ML estimates for real and hypothetical materials (not simulated directly):

Zn8Co5Pd7Pt3 in P63/mmc / ML-PBEsol / electron-phonon resistivity at 300 K: 16 μΩ·cm
crystalline Zr₃HfN₄/a-ZrO₂ interface, with 2 interfacial O atoms per nm² / ML-r²SCAN (remark: a learned potential made the glass) / work per unit area to separate the interface without relaxation: 4.4 J m-2
gallium aluminum antimonide (Ga₃AlSb₄) in P4̄3m, Mg replacing Al / ML-HSE06 (remark: further charges may be stable) / (-1/0) acceptor level above the valence band: 0.0 eV
NbAu₂/In₂AsP(001) / ML-r²SCAN / areal energy density of the interface: 0.9 J m-2
Ca-Pd-Ni compound Ca₃PdNi₂ in Cmmm / ML-r²SCAN / estimated band-gap energy: 0.0 eV
sodium technetium fluoride (Na₂TcF₆) in P3̄m1 / ML-r²SCAN / static k value: 7
amorphous Sb12Ga7Se67S14 / an ML model of a learned potential / density: 4.3 g/cc
Al₄SnSb₂Se in I4̄2m / ML-r2SCAN and r2SCAN+rVV10 / optical permittivity ε_opt: 10
calcium bismuth sulfide (Ca₇Bi₂S₁₀) in P1 / ML-r2SCAN and r2SCAN+rVV10 / static k value: 23
Ag-Os-Al compound Ag₆Os₇Al₁₆ in Fm3̄m / ML-r²SCAN / formation enthalpy: -0.4 eV per atom
InAs₀.₈₇₅Sb₀.₁₂₅/Al₀.₇₅Ga₀.₂₅Sb heterojunction, coherently strained to (001)-oriented InP / ML-HSE06 + spin-orbit coupling (remark: this method failed a lab check) / conduction band offset (Al₀.₇₅Ga₀.₂₅Sb relative to InAs₀.₈₇₅Sb₀.₁₂₅): 1.0 eV
lanthanum calcium copper silicide (LaCaCuSi₃) in Fmmm / ML-r²SCAN / formation enthalpy: -0.7 eV per atom
barium tin sulfide (Ba₂SnS₄) in Pnma, (101)-oriented surface, from the bulk band edges / ML-HSE06 / ionization potential (IP): 5.6 eV
Zr3Te in P6222, (11-22) surface / ML-PBEsol / specific surface energy: 1.4 J m-2
TaNiGe₂Te₄Ru₅ in Pmc2₁ / ML-r²SCAN / bulk modulus K: 125 GPa
Al₂SiO₅ in Pnnm, (101)-oriented surface, from the bulk band edges / ML-HSE06 / ionization potential (IP): 8.9 eV